Machine-learning estimates, not calculations

formula & space group & case & theory & remark & result \\
\hline
CaF2 & Fm-3m & Al on Ca's site next to interstitial Cr & surrogate HSE06 hybrid DFT & - & binding energy (positive if they attract) (Al_Ca(+1) + Cr_i(+3) → Al_Ca–Cr_i(+4)) -0.44 eV \\
α-quartz SiO$_{2}$ & P3$_{2}$21 & $\mathrm{S_{O}}$–$\mathrm{F_{i}}$ & surrogate HSE06 hybrid DFT & shallow levels aren't counted & transition level below conduction band (+2/+1) 7.35 eV \\
2H-WS$_{2}$ & P6$_{3}$/mmc & $\mathrm{Ga_{S}}$–$\mathrm{O_{i}}$ & ML-estimated HSE06 hybrid DFT & - & binding energy (positive if they attract) (Ga_S(-1) + O_i(0) → Ga_S–O_i(-1)) 0.69 eV \\
diamond (C) & - & $\mathrm{Ag_{C}}$–$\mathrm{O_{C}}$ & ML-HSE06 hybrid DFT & - & binding energy (positive if they attract) (Ag_C(0) + O_C(+1) → Ag_C–O_C(+1)) 5.04 eV \\
α-Al$_{2}$O$_{3}$ & R$\bar{3}$c & $\mathrm{Be_{Al}}$–$\mathrm{N_{O}}$ & ML-estimated HSE06 hybrid DFT & shallow levels aren't counted & transition level above valence band (0/-1) 2.22 eV \\
wurtzite AlN & P63mc & Fe on Al's site next to interstitial N & ML-HSE06 hybrid DFT & - & binding energy (positive if they attract) (between neutral defects) 1.14 eV \\
ZnO & P63mc & B migration by the interstitial mechanism, wurtzite, charge +1 & ML-predicted HSE06 hybrid DFT & - & migration barrier 1.13 eV \\
tetragonal ZrO$_{2}$ & P4$_{2}$/nmc & diffusion of interstitial palladium, q = 0 & ML-r2SCAN meta-GGA & - & migration barrier 1.29 eV \\
rutile SnO$_{2}$ & - & $\mathrm{F_{O}}$–$\mathrm{C_{i}}$ & ML-HSE06 hybrid DFT & shallow levels aren't counted & transition level above valence band (+3/+1) 2.06 eV \\
zinc-blende GaAs & F-43m & Ta on Ga's site next to W on Ga's site & ML-HSE06 hybrid DFT & - & binding energy (positive if they attract) (between neutral defects) 0.39 eV \\
tetragonal SrTiO$_{3}$ & - & $\mathrm{Nb_{Sr}}$–$\mathrm{Sn_{Ti}}$ & surrogate HSE06 hybrid DFT & - & binding energy (positive if they attract) (Nb_Sr(+3) + Sn_Ti(0) → Nb_Sr–Sn_Ti(+3)) 0.02 eV \\
rutile TiO$_{2}$ & - & pair made of a phosphorus substitutional on titanium and vanadium at an interstitial site & estimated HSE06 hybrid DFT & - & binding energy (positive if they attract) (between neutral defects) 0.84 eV \\
fcc Rh & Fm$\bar{3}$m & vacancy-mediated selenium diffusion on the rhodium sublattice & ML-predicted r2SCAN meta-GGA & - & migration barrier 1.54 eV \\
c-Si & - & $\mathrm{As_{Si}}$–$\mathrm{Sc_{Si}}$ & ML-estimated HSE06 hybrid DFT & - & binding energy (positive if they attract) (As_Si(+1) + Sc_Si(-1) → As_Si–Sc_Si(0)) 0.96 eV \\
wurtzite GaN & P6$_{3}$mc & $\mathrm{Hf_{Ga}}$–$\mathrm{Cl_{i}}$ & ML-predicted HSE06 hybrid DFT & - & binding energy (positive if they attract) (Hf_Ga(+1) + Cl_i(-1) → Hf_Ga–Cl_i(0)) 0.99 eV \\
hafnon (HfSiO$_{4}$) & - & $\mathrm{P_{Si}}$–$\mathrm{Te_{O}}$ & estimated HSE06 hybrid DFT & shallow levels aren't counted & transition level above valence band (+1/-1) 5.25 eV \\
4H-SiC & P63mc & F on C's site next to S on Si's site & ML-estimated HSE06 hybrid DFT & shallow levels aren't counted & transition level above valence band (+3/+2) 1 eV \\
beta-Si$_{3}$N$_{4}$ & P6$_{3}$/m & $\mathrm{Ag_{Si}}$–$\mathrm{Hf_{Si}}$ & ML-predicted HSE06 hybrid DFT & - & binding energy (positive if they attract) (Ag_Si(-1) + Hf_Si(0) → Ag_Si–Hf_Si(-1)) 0.51 eV \\
InGaZnO4 & P2/m & B on Ga's site next to a vacancy of In, an ordered alloy & ML-predicted HSE06 hybrid DFT & - & binding energy (positive if they attract) (between neutral defects) 0.36 eV \\
polar orthorhombic HfO$_{2}$ & Pca2$_{1}$ & diffusion of interstitial cobalt, q = +1 & ML-predicted HSE06 hybrid DFT & - & migration barrier 2.08 eV \\
rhombohedral YOF & R$\bar{3}$m & diffusion of interstitial iron, q = 0 & ML-estimated r2SCAN meta-GGA & - & migration barrier 1.87 eV \\
beta-Ga2O3 & C2/m & B on Ga's site next to Si on Ga's site & ML-estimated HSE06 hybrid DFT & - & binding energy (positive if they attract) (Fermi level at the conduction band's bottom) 0.07 eV \\
h-BN & P63/mmc & Al on B's site next to Zr on B's site & ML-estimated HSE06 hybrid DFT & - & binding energy (positive if they attract) (between neutral defects) 0.58 eV \\
HfZrO4 & Pc & In on Hf's site next to a vacancy of Hf, an ordered alloy & estimated HSE06 hybrid DFT & shallow levels aren't counted & transition level above valence band (0/-1) 1.06 eV \\
zircon-type ZrSiO$_{4}$ & I4$_{1}$/amd & vacancy-mediated sulfur diffusion on the oxygen sublattice, q = +2 & ML-predicted r2SCAN meta-GGA & - & migration barrier 2.34 eV \\
CuAu-type In$_{0.5}$Ga$_{0.5}$As & - & $\mathrm{Ba_{Ga}}$–$\mathrm{Si_{Ga}}$, alloy in an ordered configuration & ML-HSE06 hybrid DFT & shallow levels aren't counted & transition level above valence band (+1/0) 0.07 eV \\
orthorhombic NiSi & Pnma & vacancy-mediated hafnium diffusion on the nickel sublattice & ML-r2SCAN meta-GGA & - & migration barrier 2.32 eV \\
molybdenite (MoS$_{2}$) & P6$_{3}$/mmc & $\mathrm{Ca_{Mo}}$–$\mathrm{F_{i}}$ & ML-estimated HSE06 hybrid DFT & - & binding energy (positive if they attract) (Ca_Mo(-1) + F_i(-1) → Ca_Mo–F_i(-2)) 0.41 eV \\
Y2O3 & Ia-3 & Ge migration by the interstitial mechanism, bixbyite, charge +2 & surrogate r2SCAN meta-GGA & - & migration barrier 1.5 eV \\
zinc-blende Si$_{0.5}$Ge$_{0.5}$ & - & $\mathrm{O_{Ge}}$–$\mathrm{V_{Ge}}$, alloy in an ordered configuration & ML-HSE06 hybrid DFT & - & binding energy (positive if they attract) (O_Ge(0) + v_Ge(0) → O_Ge–v_Ge(0)) 1.8 eV \\
cubic BAs & F$\bar{4}$3m & $\mathrm{Mo_{B}}$–$\mathrm{Si_{B}}$ & ML-estimated HSE06 hybrid DFT & - & binding energy (positive if they attract) (Fermi level at the valence band's top) -0.96 eV \\
diamond-cubic Ge & Fd-3m & Sn on Ge's site next to Zn on Ge's site & estimated HSE06 hybrid DFT & - & binding energy (positive if they attract) (Sn_Ge(0) + Zn_Ge(-2) → Sn_Ge–Zn_Ge(-2)) -0.08 eV \\